| Crystal | Symmetry | System | Theory | Defect formation energy E_form of a closely spaced antisite pair [eV] |
|---|---|---|---|---|
| TaPd₅Ag₂ | I4/mmm | Pd_Ag + Ag_Pd antisite pair, charge: 0 | ML-r2SCAN | 0.30 |
| SrNbIn | Pnma | In and Nb on each other's sites, charge: 0 | ML-r2SCAN | 0.97 |
| Co₂TiSn | Fm3̄m | Ti_Sn + Sn_Ti antisite pair, charge: 0 | ML-r2SCAN | 1.95 |
| SrMg₅ | P6/mmm | Mg_Sr + Sr_Mg antisite pair, charge: 0 | ML-r2SCAN | 1.42 |
| BaSr₃Ta₂Ni₂O₁₂ | C2/m | Sr_Ta + Ta_Sr antisite pair, charge: 0 | ML-r²SCAN+U | 4.34 |
| ZnCo₆P₄ | P6̄m2 | Co_Zn + Zn_Co antisite pair, charge: 0 | ML-r2SCAN | 1.66 |
| SrZnOS | P321 | Zn_S + S_Zn antisite pair, charge: 0 | ML-r2SCAN | 5.22 |
| WMo₂Te₆ | Cmcm | W_Mo + Mo_W antisite pair, charge: 0 | ML-r2SCAN | 0.08 |
| ZrNb₃ | Fm3̄m | Nb_Zr + Zr_Nb antisite pair, charge: 0 | ML-r2SCAN | -0.08 |
| PbSe | Pnma | Se_Pb + Pb_Se antisite pair, charge: 0 | ML-r²SCAN+rVV10 | 3.48 |
| Y5Ni2Au3 | Cmcm | Au and Ni on each other's sites, charge: 0 | ML-r2SCAN | 0.39 |
| C₆H₁₄ClNO₆ | P2₁ | H_N + N_H antisite pair, charge: 0 | ML-r2SCAN | 0.88 |
| Ba5UAlNi2O12 | Cmm2 | Al and U on each other's sites, charge: 0 | ML-r²SCAN+U | 1.19 |
| Ni₂MnTe₃ | P6₃/mmc | Ni_Mn + Mn_Ni antisite pair, charge: 0 | ML-r²SCAN+rVV10 | 0.70 |
| BaPdF₄ | I4/mcm | Pd_Ba + Ba_Pd antisite pair, charge: 0 | ML-r2SCAN | 2.61 |
| Ba₂CdZnO₂Se₂ | P3m1 | Cd_Zn + Zn_Cd antisite pair, charge: 0 | ML-r2SCAN | -0.05 |
| CaMnAsH | P4/nmm | As_Mn + Mn_As antisite pair, charge: 0 | ML-r2SCAN | 5.31 |
| La2YRhO6 | P21/c | Rh and La on each other's sites, charge: 0 | ML-r2SCAN | 3.66 |
| CaMg₂Sn₂ | P3̄m1 | Ca_Sn + Sn_Ca antisite pair, charge: 0 | ML-r2SCAN | 2.31 |
| C₁₄H₁₀FNO₂ | P1̄ | C_H + H_C antisite pair, charge: 0 | ML-r2SCAN | 1.16 |
| Hf₃Zr₂N₄ | C2/m | Hf_Zr + Zr_Hf antisite pair, charge: 0 | ML-r2SCAN | -0.01 |
| AmMoO4F | P21/c | Am and Mo on each other's sites, charge: 0 | ML-r2SCAN | 4.64 |
| Ag₇AsO₆ | R3 | Ag_As + As_Ag antisite pair, charge: 0 | ML-r2SCAN | 3.79 |
| CaPd₂Ba₁₀ | P1 | Ba_Pd + Pd_Ba antisite pair, charge: 0 | ML-r2SCAN | 1.67 |